Estimates from a network trained on simulations for known or invented materials.

[ML-r²SCAN] orthorhombic ZrSc2P2 (Immm, no. 71), (011)-oriented surface: work function φ = 3.40 eV
[ML-r²SCAN+D3] amorphous Ge–Si–Te–Se (20 at.% Ge, 5 at.% Si, 35 at.% Te and 40 at.% Se) (remark: a learned potential made the glass): predicted gap without tail states = 1.29 eV
[ML-r²SCAN] Rb3Gd(PO4)2 (P-3m1): predicted energy band gap = 4.71 eV
[ML-r²SCAN] orthorhombic Sr5Si2N6 (P2_12_12_1, no. 19): electron band mass = 0.40 m0
[ML-r²SCAN] rhombohedral Sc8OSe4S3 (R-3m, no. 166), neutral v_Sc, Sc-rich: formation enthalpy = 0.84 eV
[ML-r²SCAN+rVV10 with HSE06 band edges] rhodium(100)–1L hafnium disulfide interface (remark: this method failed a lab check): electron injection barrier = 0.60 eV
[ML-r²SCAN+rVV10] NdGa2Ge2 (P-3m1), (0001) surface: E_surf = 0.78 J m⁻²
[ML-r²SCAN] ScPd2Ga on SiGe(110): interface energy E_int = 0.46 J m⁻²
[ML-r²SCAN] rhombohedral Fe4Ge3Ti (R3, no. 146): bulk elastic modulus = 127 GPa
[ML-r²SCAN] amorphous Fe–Sr–Al (46 at.% Fe, 41 at.% Sr and 13 at.% Al) (remark: a learned potential made the glass; the modulus is about 15% above a fully relaxed glass's): elastic modulus (E) = 31.7 GPa
[ML-r²SCAN+rVV10 with HSE06 band edges] P4/mmm SrNb4O6(001) on R-3c Al2O3(0001) (remark: this method failed a lab check): electron injection barrier = 3.90 eV
[ML-r²SCAN] cubic Cd3Ce (Fm-3m, no. 225): free-carrier plasma frequency = 4.38 eV
[ML-r²SCAN] tetragonal Ga4CoY2Ge2 (I4/mmm, no. 139): shear modulus of elasticity = 56 GPa
[ML-r²SCAN+rVV10] amorphous Co49Bi25Ge14Pd12 oxide (remark: a learned potential made the glass): formation energy relative to the pure elements = -1.52 eV atom⁻¹
[ML-r²SCAN] La5Si3/cadmium sulfide (10-10) stack: interface energy E_int = -2.30 J m⁻²
[ML-r²SCAN] monoclinic VCa2N3 (C2/m, no. 12), Ca/V site exchange, charge: 0: antisite pair formation energy (nearby sites) = 3.47 eV